Estimates, from a fitted model

For each compound: ML-estimated mean atomic volume [Å³]; ML-estimated enthalpy of formation [eV/atom]
AlBHNaO9P2 = 10.14 -2.63
Ni2SnTb = 17.04 -0.58
H5RhC3BrNO2 = 12.63 -0.43
K4Na2O17W6 = 12.31 -2.25
HfTi0.03V0.97Si = 16.03 -0.73
Au6CoPr2 = 19.34 -0.52
AgEuFTe = 22.2 -2.07
Co2S7V2 = 16.88 -0.75
BiO12P4Rb5 = 17.71 -2.39
B3DyLu = 13.18 -0.74
Ge2MnZr [Immm, orthorhombic] = 16.21 -0.57
As2CoCu = 14.81 -0.22